Estimates, from a fitted model

Columns: ML-estimated band gap [electronvolts]; ML-estimated melting point [K]; ML-estimated dielectric constant; ML-estimated Young's modulus [GPa]
La3BrO4 = 5.16 2196 17.0 100
Mn2Si2.88Mo0.12O8 = 3.68 1433 8.3 132
Nd0.6Gd2.4BSe3O3 = 2.07 1693 17.4 83
Ba2PtSe2S2 = 1.26 1297 13.1 52
Sn3W0.85Ru0.15O6 = 2.17 1046 29.5 43.9
BaSbPO2 = 1.73 1318 14.0 62
K6Ta0.16Nb3.84S25 = 1.96 864 9.0 28.5
Rb3PW3O13 = 3.34 1139 14.9 76
TeAs2Ru = 0.43 1281 26.1 137
BN0.97S0.03 = 5.64 1910 6.3 406
Dy2NiMnO6 = 1.65 1901 16.9 207
PbTe0.5Se0.28S0.07O0.15 = 0.44 1094 226 59
Ba3LiHoHgSe6 = 2.10 1453 15.5 56
Tb0.5Ca0.5MnO3 (Pnma) = 1.32 1972 23.4 209
SnO1.8Se0.2 = 2.71 1724 12.7 175
Ir0.38Sn0.62O2 = 1.20 1735 13.2 232
KCuPSe3 = 1.93 835 9.6 29.2
Al0.05Ga1.95C3N6 = 4.16 820 6.6 58
Sr2Ni0.8Ca0.2TeO6 = 3.83 1925 13.9 137
CaCuSeF = 2.92 1466 12.9 79
Mo0.13W0.87O2 = 1.02 1990 19.5 275
AgNa2S4Sb = 2.12 805 11.2 25.4
C0.2N0.8 = 4.62 325 3.80 18.2
SrGdMn2O6 = 1.20 1925 24.9 207
K0.03Rb1.97ZrCl4Br2 = 3.77 951 8.6 20.5
Cs3SmI6 = 3.66 949 6.6 12.7
Y3RuO7 = 1.45 2106 23.4 202
CaZnCl4 = 6.38 755 6.8 26.1
Mg0.93Hg0.07Te = 2.72 1351 8.4 33.8
MgGa30S46 = 3.10 1370 9.4 63
KLa2TaO6 = 4.62 2204 22.4 117
LiCdAs = 0.60 1211 17.2 81